# Predictions of a model fitted to DFT for known or invented materials

ML-r2SCAN predicts that K2Ca2SnF8 (R-3m) has an estimated minimum direct band gap with spin-orbit coupling of 4.6 eV.
ML-GW (G0W0 from r²SCAN) gives Sr2YSbO6 (P21/c) an estimated minimum direct band gap with spin-orbit coupling of 6.7 eV.
ML-r2SCAN predicts that Cs3In3SnO8 (P63/mmc) has an estimated minimum direct band gap with spin-orbit coupling of 2.7 eV.
ML-HSE06 predicts that CsBe2ScF8 (R-3) has an estimated minimum direct band gap with spin-orbit coupling of 8.7 eV.
ML-HSE06 gives B6H8CuClN2 (P21/c) an estimated minimum direct band gap with spin-orbit coupling of 4.2 eV.
ML-HSE06 predicts that AuInHfS4 (Imma) has an estimated minimum direct band gap with spin-orbit coupling of 1.1 eV.
ML-r²SCAN+rVV10 predicts that Ge5Cl4O12F12 (P-4) has an estimated minimum direct band gap with spin-orbit coupling of 3.4 eV.
ML-HSE06 gives ScNb3Se3S9N8 (Ccc2) an estimated minimum direct band gap with spin-orbit coupling of 1.7 eV.
ML-r2SCAN gives SrPtO3 (P63cm) an estimated minimum direct band gap with spin-orbit coupling of 2.2 eV.
ML-r²SCAN+rVV10 gives Rb3SnBr6 (R-3) an estimated minimum direct band gap with spin-orbit coupling of 0.8 eV.
ML-r²SCAN+rVV10 gives KSrTlPo (Fm-3m) an estimated minimum direct band gap with spin-orbit coupling of 0.8 eV.
ML-HSE06 predicts that CaSn3Se4 (Pm) has an estimated minimum direct band gap with spin-orbit coupling of 0.6 eV.